Estimated by a model fitted to DFT

4H-silicon carbide, defect pair of interstitial carbon and copper in an interstitial position
functional: estimated HSE06
remark: shallow levels aren't counted
transition level ε(3+/2+) measured down from the CBM: 2.86 eV

diamond cubic silicon, defect pair of beryllium in an interstitial position and manganese in an interstitial position
functional: ML-estimated HSE06
remark: shallow levels aren't counted
transition level ε(2+/+) measured down from the CBM: 1.01 eV

zinc-blende InP in F-43m, As on In's site next to C on In's site
functional: surrogate HSE06
remark: shallow levels aren't counted
transition level ε(3+/2+) measured down from the CBM: 1.03 eV

monoclinic zirconia, defect pair of a barium-for-zirconium substitution and manganese in an interstitial position
functional: ML-predicted HSE06
remark: shallow levels aren't counted
transition level ε(4+/3+) measured down from the CBM: 4.64 eV

ordered Hf0.5Zr0.5O2 in Pc, defect pair of an aluminum-for-zirconium substitution and a calcium-for-zirconium substitution, modeled as an ordered alloy
functional: estimated HSE06
remark: shallow levels aren't counted
transition level ε(0/-) measured down from the CBM: 4.52 eV

hexagonal lanthanum oxide in P-3m1, defect pair of a sulfur-for-oxygen substitution and vanadium in an interstitial position
functional: estimated HSE06
remark: shallow levels aren't counted
transition level ε(+/0) measured down from the CBM: 1.23 eV

α-alumina in R-3c, defect pair of a gallium-for-aluminum substitution and a nitrogen-for-oxygen substitution
functional: ML-estimated HSE06
remark: shallow levels aren't counted
transition level ε(0/-) measured down from the CBM: 5.27 eV

zinc-blende GaSb in F-43m, interstitial Mn next to interstitial Ni
functional: surrogate HSE06
remark: shallow levels aren't counted
transition level ε(+/0) measured down from the CBM: 0.3 eV

bixbyite scandium oxide, defect pair of a chlorine-for-oxygen substitution and a potassium-for-scandium substitution
functional: estimated HSE06
remark: shallow levels aren't counted
transition level ε(3+/2+) measured down from the CBM: 5.39 eV

monoclinic gallium oxide, defect pair of a manganese-for-gallium substitution and a molybdenum-for-gallium substitution
functional: ML-HSE06
remark: shallow levels aren't counted
transition level ε(0/-) measured down from the CBM: 0.67 eV

ceria (CeO2), defect pair of an aluminum-for-cerium substitution and a magnesium-for-cerium substitution
functional: estimated HSE06
remark: shallow levels aren't counted
transition level ε(0/-) measured down from the CBM: 2.43 eV

rutile tin dioxide in P4_2/mnm, defect pair of a lanthanum-for-tin substitution and hydrogen in an interstitial position
functional: ML-estimated HSE06
remark: shallow levels aren't counted
transition level ε(+/0) measured down from the CBM: 2.39 eV

beta-silicon nitride, defect pair of a hafnium-for-silicon substitution and a silicon vacancy
functional: estimated HSE06
remark: shallow levels aren't counted
transition level ε(-/2-) measured down from the CBM: 3.95 eV

rhombohedral LaAlO3 in R-3c, Mg on Al's site next to Se on O's site
functional: ML-predicted HSE06
remark: shallow levels aren't counted
transition level ε(5+/3+) measured down from the CBM: 4.94 eV

monoclinic hafnium oxide in P2_1/c, defect pair of a lithium-for-hafnium substitution and a selenium-for-oxygen substitution
functional: ML-predicted HSE06
remark: shallow levels aren't counted
transition level ε(5+/3+) measured down from the CBM: 4.64 eV